Formula & Space group & Functional & Elastic constant (C33) [GPa] \\
\hline
tetragonal Sc$_2$Sr$_2$Pt$_3$Zn & P$\bar{4}$m2 & ML-DFT (r2SCAN) & 98 \\
Ac2NpCr2Si4W & Amm2 & ML-DFT (r2SCAN) & 148 \\
orthorhombic Sr$_2$RhPtN$_2$ & Pmmm & ML-DFT (r2SCAN) & 161 \\
triclinic La$_3$Y$_5$O$_{12}$ & P1 & ML-DFT (r2SCAN) & 204 \\
Ti2GaFeNi2 & P1 & ML-DFT (r2SCAN) & 271 \\
orthorhombic La$_2$CoIr$_2$ & Immm & ML-DFT (r2SCAN) & 146 \\
Bi2InO4 & R-3m & ML-r²SCAN+rVV10 & 112 \\
triclinic Sc$_2$Ti$_4$MnGaSeO$_{15}$ & P$\bar{1}$ & ML-r²SCAN+U & 203 \\